Approximate values from a learned model.

1L-SnO in contact with graphite
functional: ML-r²SCAN+rVV10 with HSE06 band edges
remark: this method failed a lab check
n-type Schottky barrier: 2.38 eV

1L-phosphorene in contact with IrTe2
functional: ML-r²SCAN+rVV10 with HSE06 band edges
remark: this method failed a lab check
n-type Schottky barrier: 1.07 eV

1L-GeS in contact with Bi (01-12)
functional: ML-r²SCAN+rVV10 with HSE06 band edges
remark: this method failed a lab check
n-type Schottky barrier: 1.10 eV

1L-MoSe2 in contact with HfSiS
functional: ML-r²SCAN+rVV10 with HSE06 band edges
remark: this method failed a lab check
n-type Schottky barrier: 0.98 eV

1L-WSi2N4 in contact with Co (0001)
functional: ML-r²SCAN+rVV10 with HSE06 band edges
remark: this method failed a lab check
n-type Schottky barrier: 1.01 eV

1L-HfSe2 in contact with Ti (10-11)
functional: ML-r²SCAN+rVV10 with HSE06 band edges
remark: this method failed a lab check
n-type Schottky barrier: 0.30 eV

monolayer phosphorene on graphite
functional: ML-r²SCAN+rVV10 with HSE06 band edges
remark: this method failed a lab check
n-type Schottky barrier: 0.74 eV

monolayer WSe2 on WSi2(110)
functional: ML-r²SCAN+rVV10 with HSE06 band edges
remark: this method failed a lab check
n-type Schottky barrier: 0.63 eV